Values estimated by a neural network for known or invented materials.

Crystal, Space group, System, Theory, Remark, Result
"amorphous zinc indium magnesium gallium oxide (In/(Zn+In+Mg+Ga) = 0.19, Mg/(Zn+In+Mg+Ga) = 0.12, Ga/(Zn+In+Mg+Ga) = 0.09)", -, -, ML-DFT-r2SCAN, a learned potential made the glass, static dielectric constant 12.8
Cr, Im-3m, dilute Al solute, ML-DFT-r2SCAN, -, heat of solution from its element -0.40 eV